## Zr6FePa (space group Pm-3)
ML-r2SCAN results
magnon bandwidth: 102 meV

## rhombohedral W₄TaSe₁₀ (space group R3m)
ML-r²SCAN+rVV10 results
widest phonon gap: 2 cm-1

## Cu3VSe4 (space group P-43m)
ML-HSE06 results
volume: 22.3 Å³/atom

## RbZrAsSe (space group R3m)
ML-HSE06 results
estimated least direct gap: 1.53 eV

## trigonal Zr₄Ga₆Te₃Pd₉Pt₁₀ (space group P3̄m1)
ML-r²SCAN+rVV10 results
lowest plasma frequency: 1.25 eV

## tetragonal Zn₃CaS₄ (space group I4̄2m)
ML-HSE06 results
estimated least direct gap with spin-orbit coupling: 3.37 eV

## orthorhombic BeMgGe₂N₄ (space group Pmmm)
ML-r2SCAN results
net magnetic moment: 0.000 μB/atom

## Zn2InCu6Ag8 (space group I4/mmm)
ML-r2SCAN results
highest plasma frequency: 7.81 eV